At the ML-r²SCAN level, N solute in Ta at 550 K shows a free energy of grain boundary segregation of -1.31 eV.

According to ML-r²SCAN, Gd7LuO12 (#24) has a modulus of rigidity (G) of 61 GPa.

According to ML-r²SCAN, SrSiF6 (P21/c) has an estimated energy band gap of 7.71 eV.

At the ML model of a learned potential level, amorphous As10S90 shows a mass density of 2.20 g cm⁻³.

At the ML-HSE06+SOC level, InGaSb (In fraction 0.125)/GaSb, (001) orientation, at the in-plane lattice constant of Al0.875Ga0.125Sb (remark: this method failed a lab check) shows a valence band offset E_v(In0.125Ga0.875Sb) − E_v(GaSb) of 0.00 eV.

According to an ML model of the study of adsorption in HSE06+D4 (starting from r2SCAN's structures), the (001) surface of BiZn2O2(AsO4) (Cmcm) has a H* adsorption energy ΔE_ads (hybrid DFT, HSE06+D4) of 0.55 eV.

At the ML-HSE level, amorphous SiSeS (atomic ratio Si:Se:S = 17:10:73) (remark: a learned potential made the glass) shows an estimated gap without tail states of 3.26 eV.

At the ML-HSE level, Ba4Ra2Al3Sb3O18 (#136) shows an optical dielectric constant of 3.76.

At the ML-r²SCAN level, TiRhAl5 (#123) shows a bulk elastic modulus of 124 GPa.

According to ML-HSE, K6MgTe4 (#186) has an optical dielectric constant of 3.70.

According to ML-r²SCAN, TmTi2Pd9 (P4/mmm) has a formation energy of -0.76 eV atom⁻¹.

At the ML-r²SCAN level, Ba2Y2S5 (#11) shows an electronic contribution to the dielectric constant from r2SCAN of 5.16.